ML-HSE06 gives RbNaHgSnTe4 [#5] a predicted E_gap of 1.45 eV. ML-HSE06 gives Rb3Ni2F7 [#139] a predicted E_gap of 6.29 eV.